Estimated by a model fitted to DFT

* PrCd(111) on top of AlF3(0001): ML-estimated r²SCAN+rVV10 (remark: this method failed a lab check: work of separation) work of separation W_sep 1.44 J m⁻²